# Neural-network predictions (not simulated directly)

| Crystal | Space group | Functional | Remark | Result |
|---|---|---|---|---|
| Pt(001) in contact with YTaO<sub>4</sub>(010) | - | ML-r2SCAN+rVV10 | - | vertical distance across the interface 2.07 Å |
| Ti<sub>3</sub>Ir/4H-SiC(0001) Schottky contact | - | ML-r2SCAN with HSE06 band edges | this method failed a lab check | barrier height Φ<sub>Bp</sub> 2.15 eV |
| C<sub>17</sub>H<sub>7</sub>BrMnNO<sub>4</sub> | P-1, triclinic | ML-r2SCAN+rVV10 shifted to the HSE06 gap | - | refractive index n (λ → ∞) 1.94 |
| Mg3Ag2RhSn3 | P-62m | ML-r²SCAN | - | electronic density of states at the Fermi level N(E<sub>F</sub>) 0.320 per eV per atom |
| Ra<sub>2</sub>MnRuO<sub>6</sub> | R-3m, rhombohedral | ML-r²SCAN | - | logarithmic derivative of the magnetic moment with respect to volume 0.46 |
| Ca<sub>3</sub>YRh<sub>8</sub> | P-4m2, tetragonal | ML-r²SCAN | - | T<sub>D</sub> 333 K |
| Mo<sub>3</sub>SeF<sub>4</sub>Cl<sub>3</sub> | P3m1, trigonal | ML-r2SCAN + spin-orbit coupling | - | r²SCAN energy gap with spin-orbit interaction 2.42 eV |
| Sc<sub>6</sub>Ti<sub>2</sub>V<sub>2</sub>Ga<sub>5</sub>Mo<sub>2</sub> | R-3m, rhombohedral | ML-r²SCAN | - | minimum plasma frequency 1.59 eV |